Crystal	Symmetry	Theory	Plasma frequency [eV]
TbPt2Nb2	P4/nmm, #129	ML-DFT (r2SCAN)	3.9